Rough figures, taken from calculations and perturbed at random

approximate HSE06 run on θ-Al2O3, N substituting for O in the first coordination shell of substitutional Hf on the Al site finished: +1/0 charge-state transition energy above the VBM = 1.8 eV
approximate HSE06 run on polar orthorhombic HfO2, 1NN complex of the Zr-on-Hf substitution with Sr occupying one Hf site finished: 0/-2 level, VBM-referenced = 0.87 eV
approximate HSE06 run on alpha-quartz SiO2 in P3221, B on Si's site next to interstitial Na (remark: the host may rearrange around B_Si–Na_i(-2); some electrons of B_Si–Na_i(-2) may be the host's own) finished: thermodynamic charge transition level (0/-2) from the valence band = 7.56 eV
approximate HSE06 run on β-Si3N4, Ge_Si-Ti_Si complex finished: 0/-1 charge-state transition energy above the VBM = 3.59 eV
approximate HSE06 run on wurtzite AlN, nearest-neighbor pair of the N vacancy and a Hf atom occupying an Al site finished: ε(+1/0) − E_V = 3.1 eV
approximate HSE06 run on zinc-blende InP in F-43m, V_P defect and Cd occupying one In site on neighbouring sites (remark: at or just beyond a band edge in HSE06) finished: ε(0/-1) − E_V = 1.61 eV
approximate HSE06 run on zinc-blende SiGe in F-43m, complex of P at a Si site and a Si vacancy, an ordered alloy (remark: P_Si–v_Si(-1) can rearrange into a lower defect; P_Si–v_Si can rearrange into a lower defect) finished: energy of the 0/-1 transition above the valence band top = 0.65 eV
approximate HSE06 run on silicon, Bi_Si-V_Si pair (remark: at or just beyond a band edge in HSE06) finished: transition level for +2/+1 relative to the VBM = -0.09 eV
approximate HSE06 run on monoclinic ZrO2 in P21/c, Mg_Zr-H_i pair (remark: the host may rearrange around Mg_Zr–H_i(+1)) finished: E(+1/-1) − E_VBM = 1.87 eV
approximate HSE06 run on cubic Sc2O3 in Ia-3, nearest-neighbor pair of Mg at a Sc site and F on the O site (remark: a level of F_O–Mg_Sc(-2) may be missing) finished: transition level above valence band (0/-2) = 5.99 eV
approximate HSE06 run on hexagonal La2O3, N on O's site next to a vacancy of La (remark: the host may rearrange around N_O–v_La(0)) finished: transition level above valence band (+1/0) = 2.37 eV
approximate HSE06 run on Hf0.5Zr0.5O2 in hafnia's polar orthorhombic form, with Hf and Zr in alternate (001) planes, Ta_Hf substitution beside Al substituting for Zr (remark: some electrons of Al_Zr–Ta_Hf(-4) may be the host's own; some electrons of Al_Zr–Ta_Hf(-5) may be the host's own; Al_Zr–Ta_Hf(-5) may not be converged) finished: location of ε(-4/-5) above the valence band edge = 5.54 eV
approximate HSE06 run on zinc-blende GaP, N_P-Te_P complex (remark: the host may rearrange around N_P–Te_P(-1)) finished: thermodynamic charge transition level (+1/-1) from the valence band = 2.03 eV
approximate HSE06 run on wurtzite GaN, Li on Ga's site next to Zn on Ga's site finished: -1/-2 charge-state transition energy above the VBM = 0.64 eV
approximate HSE06 run on β-Ga2O3, interstitial O paired with the Si-on-Ga substitution at nearest-neighbour distance finished: transition level for +1/-1 relative to the VBM = 3.08 eV
approximate HSE06 run on h-BN, C_N-H_i pair (remark: C_N–H_i(-2) is lower with its parts further apart) finished: energy of the 0/-2 transition above the valence band top = 4.8 eV
approximate HSE06 run on zircon-type ZrSiO4, O vacancy adjacent to substitutional La on the Zr site finished: transition level above valence band (-1/-2) = 6.16 eV
approximate HSE06 run on rhombohedral LaAlO3 in R-3c, Ca-on-La substitution and substitutional Sr on the La site on neighbouring sites finished: transition level above valence band (-1/-2) = 0.46 eV